Surrogate-model predictions

surrogate HSE run on sapphire (aluminum oxide), Cl_O-Te_O associate (remark: shallow levels aren't counted) finished: transition level ε(2+/3+) measured from the VBM = 1.42 eV
surrogate HSE run on 3C-silicon carbide, Cl_C-H_i associate (remark: shallow levels aren't counted) finished: transition level ε(0/1+) measured from the VBM = 2.19 eV
surrogate r²SCAN run on ordered zinc-blende GaInAs2, Ru_i diffusion, +1 charge state finished: migration barrier = 0.55 eV
ML-HSE run on wurtzite GaN (space group P63mc), S on N's site next to interstitial Cl finished: binding energy of the complex for (S_N-Cl_i) (q = +2) from S_N (q = +1) + Cl_i (q = +1) (energy cost of separating the pair) = -0.6 eV